Note: every value here is a machine-learned estimate of the named method's result; none was calculated or measured. Some random noise has been added.

Applied to a layer of Pt(001) on a substrate of Pd-ended delafossite-type PdCoO2(0001) with a sheet density of 6.1e14 N atoms per cm² sandwiched between them (remark: not checked against measurements), ML-r2SCAN gives the interfacial work of separation as 2.6 J/m².
The ML-r2SCAN work of separation (relaxed separated slabs minus the joined interface, per unit area, with the impurity on its preferred side) for Cu(111)/MnP-type NiGe(011) with Cl at a dose of 7.0e14 cm^-2 between film and substrate (remark: not checked against measurements) is 0.2 J/m².
Question: For TiN(001) on B-type pentoxide-type Nb2O5(111) with 1.3e15 O atoms per square centimetre trapped beneath the film (remark: this method failed a lab check: a work of adhesion's change between two substrates), what is the work of separation (relaxed, with the impurity staying on whichever surface gives the lower energy) in ML-r2SCAN+rVV10? Answer: 0.5 J/m2.
The work of separation for a layer of Au(111) on a substrate of KCl(001) (rock salt structure) with Cl at 6.0 atoms per nm² sandwiched between them (remark: this method failed a lab check: a work of adhesion's change between two substrates), according to ML-r2SCAN+rVV10, is about 0.28 J/m².
Note that the ML-r2SCAN+rVV10 work of separation for the CuAu(101)/α-MoB-type MoB(112) interface after the addition of Ti at a coverage of 0.25 ML (remark: this method has passed no lab check, and failed one on pairs that react) is 2.97 J/m².
The relaxed film-substrate work of separation for the Sn(100)/TiSi2(010) (C54 structure) boundary decorated with N at a dose of 4.9e14 cm^-2 (remark: this method has passed no lab check, and failed one on pairs that react), according to ML-r2SCAN+rVV10, is 1.0 J/m2.
We consider Al3Sc(111) on fluorite-type CaF2(111) with Cl at a dose of 9.0e14 cm^-2 trapped beneath the film (remark: this method failed a lab check: a work of adhesion's change between two substrates), for which the ML-r2SCAN+rVV10 relaxed separation energy per unit area is about 0.2 J/m2.
Result for the NiAl(110)/Ti-ended aluminium diboride-type TiB2(0001) interface with 4.6 atoms/nm² of F (remark: this method has passed no lab check, and failed one on pairs that react), ML-r2SCAN+rVV10 level, work of separation: 1.7 J/m².
